These calculated values have been blurred a little, so none is exact

Q: What does approximate HSE06 give for the hydrogen-hydrogen pair (H(i)–H(i)) in GaN?
A: The pair binding energy ((H(i)–H(i))^2+ formed from H(i)^+ + H(i)^+, isolated defects minus complex) is -0.01 eV.

Task: estimate the approximate HSE06 result for the tin-germanium pair (SnGa–GeGa) in β-Ga2O3 in C2/m.
Answer: pair binding energy ((Ge(Ga)–Sn(Ga))^2+ formed from Ge(Ga)^+ + Sn(Ga)^+, isolated defects minus complex) -0.13 eV

Task: estimate the approximate HSE06 result for the vacancy-hafnium pair (VO–HfAl) in theta-Al2O3 (remark: Hf_Al–v_O(+3) has rearranged away from the named sites).
Answer: pair binding energy ((Hf(Al)–V(O))^3+ formed from Hf(Al)^+ + V(O)^2+, isolated defects minus complex) -0.76 eV

Q: What does approximate HSE06 give for the fluorine-boron pair (F(i)–B(Ge)) in zinc-blende SiGe (ordered arrangement of the alloy atoms) (remark: B_Ge–F_i(0) can rearrange into a lower defect; B_Ge–F_i can rearrange into a lower defect; F_i can rearrange into a lower defect)?
A: The pair binding energy (neutral pair from neutral constituents, isolated defects minus complex) is 1.42 eV.

Task: estimate the approximate HSE06 result for a beryllium-vacancy complex (VC–BeC) in diamond (C).
Answer: pair binding energy ((Be(C)–V(C))^+ formed from Be(C)^0 + V(C)^+, isolated defects minus complex) 5 eV

Task: estimate the approximate HSE06 result for the tungsten-carbon pair (WHf–CO) in ZrHfO4 in Pc (ordered arrangement of the alloy atoms).
Answer: pair binding energy (neutral pair from neutral constituents, isolated defects minus complex) 3.73 eV

Q: What does approximate HSE06 give for the vacancy-sulfur pair (VC–SC) in 4H-SiC?
A: The pair binding energy ((S(C)–V(C))^2+ formed from S(C)^2+ + V(C)^0, isolated defects minus complex) is 0.85 eV.

Task: estimate the approximate HSE06 result for the nitrogen-boron pair (NO–BSi) in HfSiO4 in I41/amd (remark: B_Si–N_O(+1) has rearranged away from the named sites).
Answer: pair binding energy ((B(Si)–N(O))^+ formed from B(Si)^0 + N(O)^+, isolated defects minus complex) 2.67 eV

Task: estimate the approximate HSE06 result for the fluorine-chlorine pair (FO–ClO) in m-ZrO2 (remark: the host may rearrange around Cl_O(+3)).
Answer: pair binding energy ((Cl(O)–F(O))^4+ formed from Cl(O)^3+ + F(O)^+, isolated defects minus complex) -0.59 eV

Q: What does approximate HSE06 give for the tin-magnesium pair (SnIn–MgZn) in ZnGaInO4 in P2/m (ordered arrangement of the alloy atoms)?
A: The pair binding energy ((Mg(Zn)–Sn(In))^+ formed from Mg(Zn)^0 + Sn(In)^+, isolated defects minus complex) is -0.17 eV.

Q: What does approximate HSE06 give for the beryllium-beryllium pair (BeB–BeB) in h-BN?
A: The pair binding energy (neutral pair from neutral constituents, isolated defects minus complex) is 0.22 eV.

Q: What does approximate HSE06 give for Al on Ge's site next to Ga on Ge's site in diamond-cubic Ge in Fd-3m?
A: The pair binding energy (EF at midgap, isolated defects minus complex) is -0.48 eV.

Q: What does approximate HSE06 give for the sulfur-copper pair (SO–CuZn) in ZnO (remark: Cu_Zn–S_O can rearrange into a lower defect)?
A: The pair binding energy ((Cu(Zn)–S(O))^2+ formed from Cu(Zn)^+ + S(O)^0 + h⁺, isolated defects minus complex) is 0.95 eV.

Task: estimate the approximate HSE06 result for the iron-gold pair (Fe(i)–Au(Si)) in Si.
Answer: pair binding energy (neutral pair from neutral constituents, isolated defects minus complex) 0.73 eV

Task: estimate the approximate HSE06 result for N on P's site next to a vacancy of P in zinc-blende GaP in F-43m (remark: N_P–v_P can rearrange into a lower defect; v_P can rearrange into a lower defect).
Answer: pair binding energy ((N(P)–V(P))^- formed from N(P)^0 + V(P)^-, isolated defects minus complex) 0.19 eV

Q: What does approximate HSE06 give for Be on Al's site next to Sc on Al's site in wurtzite AlN in P63mc?
A: The pair binding energy (EF at the VBM, isolated defects minus complex) is 0.03 eV.

Q: What does approximate HSE06 give for the copper-beryllium pair (CuGa–BeGa) in GaAs?
A: The pair binding energy ((Be(Ga)–Cu(Ga))^0 formed from Be(Ga)^- + Cu(Ga)^0 + h⁺, isolated defects minus complex) is 0.08 eV.